Surrogate-model predictions for real and hypothetical materials:

ScAl(BO<sub>3</sub>)<sub>2</sub> (space group R-3, #148) by ML-DFT-r2SCAN => maximum IR mode intensity 4975 km/mol
Sm<sub>2</sub>YAl<sub>6</sub>In<sub>11</sub>N<sub>20</sub> (space group P2<sub>1</sub>2<sub>1</sub>2, #18) by ML-DFT-r2SCAN => maximum IR mode intensity 5104 km/mol
Mg<sub>2</sub>GaCr<sub>3</sub>S<sub>8</sub> (space group R-3m, #166) by ML-r²SCAN and HSE06 => maximum IR mode intensity 1536 km/mol
Ag2CdGeSe4 (space group Pmn21) by ML-DFT-r2SCAN => maximum IR mode intensity 200 km/mol
Ca<sub>2</sub>Ga<sub>2</sub>O<sub>5</sub> (space group Pbcm, #57) by ML-r²SCAN+U and HSE06 => maximum IR mode intensity 728 km/mol
Mg<sub>3</sub>AsSe<sub>4</sub>Br (space group I4/m, #87) by ML-r²SCAN+rVV10 and r²SCAN => maximum IR mode intensity 913 km/mol
SrCrSn(AsO<sub>4</sub>)<sub>3</sub> (space group R-3, #148) by ML-r²SCAN+U and HSE06 => maximum IR mode intensity 2957 km/mol
MnPtO4 (space group P2/c) by ML-r²SCAN+U and PBEsol+U => maximum IR mode intensity 1403 km/mol
Li2Se (space group Fm-3m) by ML-r²SCAN+rVV10 and r²SCAN => maximum IR mode intensity 838 km/mol
Sr2B4C13 (space group Cc) by ML-DFT-r2SCAN => maximum IR mode intensity 3411 km/mol
La7DyGe4S16 (space group Cm) by ML-DFT-r2SCAN => maximum IR mode intensity 1495 km/mol
Cs<sub>2</sub>Li<sub>2</sub>HfSe<sub>4</sub> (space group C222, #21) by ML-r²SCAN+rVV10 and r²SCAN => maximum IR mode intensity 353 km/mol
Sr<sub>2</sub>MnMoO<sub>6</sub> (space group I4/m, #87) by ML-r²SCAN+U and HSE06 => maximum IR mode intensity 3663 km/mol
Pd<sub>2</sub>CdSiSe<sub>4</sub> (space group Pmn2<sub>1</sub>, #31) by ML-DFT-r2SCAN => maximum IR mode intensity 404 km/mol
K3NaAs2O6F2 (space group C2/m) by ML-DFT-r2SCAN => maximum IR mode intensity 828 km/mol
BaBiO(ScO<sub>3</sub>) (space group Pnma, #62) by ML-DFT-r2SCAN => maximum IR mode intensity 1212 km/mol
Sr3Cr2AgO9 (space group C2) by ML-r²SCAN+U and HSE06 => maximum IR mode intensity 2367 km/mol
Cd1 O4 S1 (space group Pmn2_1) by ML-DFT-r2SCAN => maximum IR mode intensity 1048 km/mol
EuY6AuO12 (space group R-3) by ML-r²SCAN and PBEsol+U => maximum IR mode intensity 4453 km/mol
Li<sub>2</sub>HgSiSe<sub>3</sub>S (space group Cm, #8) by ML-r²SCAN+rVV10 and r²SCAN => maximum IR mode intensity 562 km/mol
Ta<sub>2</sub>Pt<sub>3</sub>Se<sub>4</sub>S<sub>4</sub> (space group Pbam, #55) by ML-DFT-r2SCAN => maximum IR mode intensity 215 km/mol
Sn2(PO4)I (space group Ama2) by ML-DFT-r2SCAN => maximum IR mode intensity 1816 km/mol
AgBr<sub>2</sub>Cl (space group Cm, #8) by ML-r²SCAN+rVV10 and r²SCAN => maximum IR mode intensity 120 km/mol
Ba<sub>5</sub>CaTe<sub>6</sub> (space group C2/m, #12) by ML-r²SCAN+rVV10 and r²SCAN => maximum IR mode intensity 454 km/mol
Zn<sub>8</sub>Si<sub>18</sub>O<sub>41</sub>(BO<sub>3</sub>)<sub>2</sub> (space group P1, #1) by ML-DFT-r2SCAN => maximum IR mode intensity 3861 km/mol
SrCuGe4O10 (space group P4/ncc) by ML-r²SCAN and HSE06 => maximum IR mode intensity 2270 km/mol
Al(SeO3)F (space group P21/m) by ML-DFT-r2SCAN => maximum IR mode intensity 835 km/mol
SrBi2Al2O7 (space group R32) by ML-DFT-r2SCAN => maximum IR mode intensity 2336 km/mol
BaSrHf3O8 (space group I-42d) by ML-DFT-r2SCAN => maximum IR mode intensity 3368 km/mol
Cu<sub>2</sub>MgGeSe<sub>2</sub>S<sub>2</sub> (space group Pmn2<sub>1</sub>, #31) by ML-DFT-r2SCAN => maximum IR mode intensity 314 km/mol
GdCrBr<sub>6</sub> (space group C2, #5) by ML-r²SCAN+U+rVV10 and HSE06 => maximum IR mode intensity 288 km/mol
CaMnN<sub>2</sub>O<sub>7</sub> (space group P-1, #2) by ML-r²SCAN+U and HSE06 => maximum IR mode intensity 1936 km/mol